Estimates for ideal, clean interfaces

We ran surrogate r²SCAN+rVV10 on Ccce AuSn4(010) on P4/nmm NdOCl(001) (remark: this method failed a lab check: work of separation) and found that its work of separation (WoS) is 0.25 J/m².

We ran surrogate r²SCAN+rVV10 on an orthorhombic BaPbO3 (100)/cubic MgO (100) junction and found that its work of separation (WoS) is 0.87 J/m².

We ran surrogate r²SCAN+rVV10 on a tetragonal TiAl3 (101)/orthorhombic Ti6Ge5 (110) junction and found that its work of separation (WoS) is 3.12 J/m².

When a tetragonal In (101)/cubic K2Te (110) junction is calculated with surrogate r²SCAN+rVV10 (remark: this method failed a lab check: work of separation), the work of separation (WoS) is 0.46 J/m².

When a trigonal Ti2O (0001)/hexagonal PtSn (10-11) junction is calculated with surrogate r²SCAN+rVV10, the work of separation (WoS) is 4.07 J/m².

When a cubic TbHg (100)/rhombohedral RbNdO2 (0001) junction is calculated with surrogate r²SCAN+rVV10 (remark: this method failed a lab check: work of separation), the work of separation (WoS) is 0.37 J/m².

We ran surrogate r²SCAN+rVV10 on Rh (001)/KCl (110) (remark: this method failed a lab check: a work of adhesion's change between two substrates) and found that its interfacial cleavage energy is 0.7 J/m².

When an orthorhombic ScSi (001)/orthorhombic BaCu2S2 (100) junction is calculated with surrogate r²SCAN+rVV10 (remark: this method failed a lab check: work of separation), the work of separation (WoS) is 2.71 J/m².

When a hexagonal Zr (10-10)/cubic Rh (100) junction is calculated with surrogate r²SCAN+rVV10, the work of separation (WoS) is 5.9 J/m².

When P63/mmc Zr2N2S(0001) on P-3m1 SnS2(0001) is calculated with surrogate r²SCAN+rVV10, the work of separation (WoS) is 0.7 J/m².

When Fd-3m TiW(111) [bcc (111)] on Pm-3m TaIr3(100) is calculated with surrogate r²SCAN+rVV10, the work of separation (WoS) is 5.89 J/m².

When a tetragonal Gd2BiO2 (001)/tetragonal NbRu (111) junction is calculated with surrogate r²SCAN+rVV10, the work of separation (WoS) is 3.23 J/m².

We ran surrogate r²SCAN+rVV10 on Cmcm HfGe2(010) on Pm-3m ScF3(100) (remark: this method failed a lab check: work of separation) and found that its work of separation (WoS) is 0.87 J/m².

We ran surrogate r²SCAN+rVV10 on a cubic FeCo (110)/tetragonal Ga2AsP (112) [zincblende (110)] junction (remark: this method failed a lab check: work of separation) and found that its work of separation (WoS) is 2.5 J/m².

We ran surrogate r²SCAN+rVV10 on an orthorhombic Pt2Ge3 (100)/rhombohedral Pt2Te3 (0001) junction and found that its work of separation (WoS) is 1.13 J/m².

When CuZn (110)/BeAl2O4 (101) is calculated with surrogate r²SCAN+rVV10 (remark: this method failed a lab check: a work of adhesion's change between two substrates), the interfacial cleavage energy is 0.88 J/m².

When a cubic TbTe (100)/cubic ScSb (100) junction is calculated with surrogate r²SCAN+rVV10, the work of separation (WoS) is 1.14 J/m².

We ran surrogate r²SCAN+rVV10 on a cubic ScNiBi (100)/tetragonal Cs2HgO2 (001) junction and found that its work of separation (WoS) is 0.82 J/m².

When a hexagonal Cr2AlC (10-10)/hexagonal Mo2GaC (0001) junction is calculated with surrogate r²SCAN+rVV10, the work of separation (WoS) is 3.64 J/m².

We ran surrogate r²SCAN+rVV10 on a TiSi2 (111) [Fddd]/rhombohedral Ba3As2O8 (01-12) junction (remark: this method failed a lab check: work of separation) and found that its work of separation (WoS) is 0.83 J/m².

When P-6m2 TaN(10-10) on P213 RuSi(100) is calculated with surrogate r²SCAN+rVV10 (remark: this method failed a lab check: work of separation), the work of separation (WoS) is 2.6 J/m².

When a tetragonal V8N (100)/tetragonal MoB (001) junction is calculated with surrogate r²SCAN+rVV10, the work of separation (WoS) is 5.99 J/m².

We ran surrogate r²SCAN+rVV10 on a tetragonal CuAlTe2 (001)/TiO2 (112) [I41/amd] junction and found that its work of separation (WoS) is 0.25 J/m².

When Fm-3m DyH2(111) on I4/mmm Hf3Te2(001) is calculated with surrogate r²SCAN+rVV10, the work of separation (WoS) is 0.69 J/m².

We ran surrogate r²SCAN+rVV10 on Sr (001)/MgWO4 (010) (remark: this method failed a lab check: a work of adhesion's change between two substrates) and found that its interfacial cleavage energy is 0.88 J/m².

When a tetragonal NbGa3 (001)/tetragonal HfH2 (112) junction is calculated with surrogate r²SCAN+rVV10, the work of separation (WoS) is 2.32 J/m².

We ran surrogate r²SCAN+rVV10 on Pm-3m Ti3AlC(100) on P63/mmc LaSeF(10-10) (remark: this method failed a lab check: work of separation) and found that its work of separation (WoS) is 0.97 J/m².

We ran surrogate r²SCAN+rVV10 on an orthorhombic NiSi (001)/tetragonal Ba2OTe (001) junction (remark: this method failed a lab check: work of separation) and found that its work of separation (WoS) is 0.89 J/m².

When a hexagonal Hf2S (0001)/cubic NbC (100) junction is calculated with surrogate r²SCAN+rVV10, the work of separation (WoS) is 3.65 J/m².

When a trigonal Zr5Te6 (10-11)/cubic Na (100) junction is calculated with surrogate r²SCAN+rVV10, the work of separation (WoS) is 0.81 J/m².

When P4/nmm CuMnAs(100) on Pnma GeSe(100) is calculated with surrogate r²SCAN+rVV10 (remark: this method failed a lab check: work of separation), the work of separation (WoS) is 0.99 J/m².

We ran surrogate r²SCAN+rVV10 on a monoclinic Ta2Te3 (20-1)/tetragonal MoO2 (100) junction and found that its work of separation (WoS) is 0.35 J/m².